compound; space group; system; theory; remark; result
Os(0001)/YSi(010); -; -; ML-r²SCAN+rVV10; this method failed a lab check; reversible work per unit area to separate the interface into two free surfaces 3.11 J/m2
orthorhombic TiScCaTe2S; Cmcm; -; ML-r²SCAN+rVV10; -; K0 61 GPa
triclinic Sn3BiSbPdS12; P-1; -; ML-r²SCAN+rVV10; -; electron effective mass 0.98 m0
orthorhombic KZr3S; Cmcm; -; ML-r2SCAN; -; predicted band gap 0.00 eV
C2/m NbSb2(001) on P-4m2 Si3Ge(112) [diamond structure (110)]; -; -; ML-r²SCAN+rVV10 with HSE06 band edges; this method failed a lab check; Schottky barrier height for electrons 0.54 eV
In0.25Al0.0625Ga0.6875As–In0.4375Al0.375Ga0.1875As0.5P0.5 heterointerface, pseudomorphic on InP(001); -; -; ML-HSE06 + spin-orbit coupling; this method failed a lab check; VBM of In0.25Al0.0625Ga0.6875As relative to In0.4375Al0.375Ga0.1875As0.5P0.5 0.35 eV
trigonal In12Ca36NO7; P-3m1; -; ML-r2SCAN; -; formation enthalpy -1.16 eV/atom
trigonal CdSr3Sb2O9; P-3m1; -; ML-r2SCAN; -; effective mass of a hole (m*h) 1.78 m0
LiGa4GeO8; F-43m; -; ML-r2SCAN; -; predicted band gap 0.00 eV
Ce6ZrV2PtO20; Fmmm; -; ML-r2SCAN; -; electron effective mass 25.3 m0
trigonal TaTi2TlS6; P-31m; -; ML-r2SCAN; -; plasma frequency 2.51 eV
crystalline VZrRu2/HfO2 interface; -; -; ML-r2SCAN; "a learned potential made the glass; this method failed a lab check"; WF_eff 3.92 eV
film of ZnTe(110) on Li2Se(111); -; -; ML-r²SCAN+rVV10; this method failed a lab check; work per unit area to separate the interface into two free surfaces 0.19 J/m2
PrHg(110)/AlGaN2(010) [wurtzite (10-10)] interface, fit 4; -; -; ML-r²SCAN+rVV10 with HSE06 band edges; "this method failed a lab check; 4f levels left out"; Schottky barrier height for electrons 2.01 eV
GaF3(10-14)/Si(110) heterointerface; -; -; ML-r²SCAN+rVV10 with HSE06 band edges; -; VBM of GaF3 relative to Si -6.08 eV
orthorhombic ordered CdTe0.75S0.25(110); Pmn2_1; -; ML-r²SCAN+rVV10; -; IP 5.75 eV
monoclinic HfAuNaO3(101); P2_1/c; from the bulk band edges; ML-HSE06; -; IP 5.44 eV
rhombohedral PuLiF6; R-3; neutral F vacancy, μ_F at the F-rich limit; ML-r2SCAN; -; defect formation enthalpy ΔHf 3.36 eV
cubic tantalum metal (Ta); Pm-3n; dilute Cu dopant; ML-r2SCAN; -; heat of solution with respect to the pure elemental solute 0.38 eV
triclinic PrAu2SbS4(112); P-1; -; ML-r²SCAN+rVV10; -; specific surface energy 0.50 J/m2
Ta3N5(110)/SnO2(112) [I4_1/amd] heterointerface, fit 3; -; -; ML-r²SCAN+rVV10 with HSE06 band edges; -; VBM of Ta3N5 relative to SnO2 2.12 eV
VNi2 contact to c-BN(110); -; -; ML-r²SCAN with HSE06 band edges; this method failed a lab check; Schottky barrier height for electrons 3.10 eV
CeO2(110)/NdCuS2(001) heterointerface; -; -; ML-r²SCAN+rVV10 with HSE06 band edges; 4f levels left out; VBM of CeO2 relative to NdCuS2 -2.04 eV
tetragonal CuNi2Hf; I4/mmm; -; ML-r2SCAN; -; predicted band gap 0.00 eV